Approximate values: calculated results with some random noise added.

In this work, the binding energy for Cl_{Se}^{+} + V_{W}^{2-} -> (Cl_{Se}-V_{W})^{-} (positive if bound) for Cl on Se's site next to a vacancy of W in 2H-WSe2 (P63/mmc) at the approximate HSE06 level is 2.14 eV.
For interstitial O next to interstitial O in bixbyite In2O3 (Ia-3), we find the approximate PBE0 binding energy for O_{i}^{0} + O_{i}^{0} -> (O_{i}-O_{i})^{0} (positive if bound) to be -0.13 eV.
For Nb_{W}-P_{Se} in 2H-tungsten diselenide (P63/mmc), we find the approximate r²SCAN binding energy for Nb_{W}^{-} + P_{Se}^{-} -> (Nb_{W}-P_{Se})^{2-} (positive if bound) to be about -0.9 eV.
For B_{N}-Mg_{B} in h-boron nitride (remark: B_N–Mg_B(+3) may not be converged; B_N(+1) may not be converged), we find the approximate HSE06 binding energy for B_{N}^{+} + Mg_{B}^{+} + h⁺ -> (B_{N}-Mg_{B})^{3+} (positive if bound) to be 7.96 eV.
For the binding energy for Ta_{Zr}^{+} + V_{Zr}^{0} -> (Ta_{Zr}-V_{Zr})^{+} (positive if bound) of Ta_{Zr}-V_{Zr} in monoclinic zirconia (remark: the host may rearrange around Ta_Zr–v_Zr(+1); the host may rearrange around v_Zr(0); v_Zr can rearrange into a lower defect), approximate r²SCAN yields 0.65 eV.
For the binding energy for Ti_{Si}^{0} + V_{Si}^{3-} -> (Ti_{Si}-V_{Si})^{3-} (positive if bound) of Ti on Si's site next to a vacancy of Si in 4H-SiC (P63mc) (remark: Ti_Si–v_Si can rearrange into a lower defect; v_Si can rearrange into a lower defect), approximate r²SCAN yields 0.40 eV.
Within approximate r²SCAN, the binding energy for Mg_{Si}^{2-} + Na_{i}^{+} -> (Mg_{Si}-Na_{i})^{-} (positive if bound) for Mg_{Si}-Na_{i} in alpha-quartz silica (P3221) comes to 2.6 eV.
For Si_{Hf}-Cu_{i} in monoclinic hafnium oxide, we find the approximate r²SCAN binding energy for Si_{Hf}^{+} + Cu_{i}^{2+} -> (Si_{Hf}-Cu_{i})^{3+} (positive if bound) to be 1.07 eV.
In approximate HSE06, the binding energy for In_{Si}^{0} + Ni_{i}^{0} + h⁺ -> (In_{Si}-Ni_{i})^{+} (positive if bound) associated with In_{Si}-Ni_{i} in diamond cubic silicon (Fd-3m) is 0.78 eV.
For Sn_{In}-F_{i} in c-indium oxide (remark: Sn_In–F_i(+1) is lower with its parts further apart; F_i can rearrange into a lower defect), the approximate r²SCAN binding energy for Sn_{In}^{+} + F_{i}^{0} -> (Sn_{In}-F_{i})^{+} (positive if bound) is about 0.2 eV.
The binding energy for O_{C}^{0} + V_{C}^{0} -> (O_{C}-V_{C})^{0} (positive if bound) obtained with approximate HSE06 for O on C's site next to a vacancy of C in C (Fd-3m) is about 5.63 eV.
The entry for C_{O}-C_{Si} in alpha-quartz silica (P3221) records the approximate r²SCAN binding energy for C_{O}^{0} + C_{Si}^{0} -> (C_{O}-C_{Si})^{0} (positive if bound) as 2.39 eV.
Modelling Si on La's site next to a vacancy of O in hexagonal La2O3 (P-3m1) with approximate HSE06, one finds that the binding energy for Si_{La}^{+} + V_{O}^{+} -> (Si_{La}-V_{O})^{2+} (positive if bound) is about 0.26 eV.
